# Machine-learning estimates for materials that may not exist (not calculations)

With ML-r²SCAN, we obtain for 3C-SiC(110) covered by rhodium an interface energy E<sub>int</sub> of 0.71 J/m2.
Calculations on InGaP<sub>2</sub>(001) covered by AuZn with ML-r²SCAN yield an interface energy E<sub>int</sub> of 0.58 J/m2.
With ML-r²SCAN, we obtain for 3C-SiC(110) covered by scandium antimonide an interface energy E<sub>int</sub> of 2.22 J/m2.
With ML-r²SCAN, we obtain for TiAl3 on BeTe(110) an interface energy E<sub>int</sub> of 1.10 J/m2.
With ML-r²SCAN, we obtain for diamond(111) covered by V<sub>3</sub>Pt an interface energy E<sub>int</sub> of 3.30 J/m2.
Calculations on indium arsenide (100) covered by trinickel silicide with ML-r²SCAN yield an interface energy E<sub>int</sub> of 1.25 J/m2.
With ML-r²SCAN, we obtain for ScH2 on Ge(111) an interface energy E<sub>int</sub> of 0.50 J/m2.
With ML-r²SCAN, we obtain for ZrNi2Ga on 6H-SiC(000-1) an interface energy E<sub>int</sub> of 1.33 J/m2.